Values estimated by a neural network (not calculations).

With ML-DFT-r2SCAN, we obtain for Y2Ti3Al2Bi2N in Pmm2 an ε′(633 nm) of 4.8.
Calculations on AuPb in C2 with ML-DFT-r2SCAN yield an ε′(633 nm) of -16.4.
With ML-DFT-r2SCAN, we obtain for HfTiGe12Bi2 in P-3m1 an ε′(633 nm) of 9.2.
With ML-DFT-r2SCAN, we obtain for Ba4PdI in P4/mmm an ε′(633 nm) of -1.9.
Calculations on Pt5CoP in P4/mmm with ML-DFT-r2SCAN yield an ε′(633 nm) of -0.7.
Calculations on Y3Ta8Al3 in Immm with ML-DFT-r2SCAN yield an ε′(633 nm) of -1.7.
With ML-DFT-r2SCAN, we obtain for Ti2PtAl in Cmcm an ε′(633 nm) of -1.1.
With ML-DFT-r2SCAN, we obtain for Mg3Pd2Zn2 in Cmmm an ε′(633 nm) of -14.2.
Calculations on Y2Pd3Pt4 in C2/m with ML-DFT-r2SCAN yield an ε′(633 nm) of -1.1.
Calculations on DyPt8P2 in C2/m with ML-DFT-r2SCAN yield an ε′(633 nm) of -3.5.
Calculations on CaRuSb in P-62m with ML-DFT-r2SCAN yield an ε′(633 nm) of 1.9.
With ML-DFT-r2SCAN, we obtain for Sr3MgZrGa3Pd2 in P-1 an ε′(633 nm) of -2.8.